Properties predicted by machine learning for known or invented materials:

Q: What does ML-r2SCAN meta-GGA give for Sr₂AlMn₄Sn₃ intermetallic [P3]?
A: The wavelength (dip in reflectance) is 500 nm.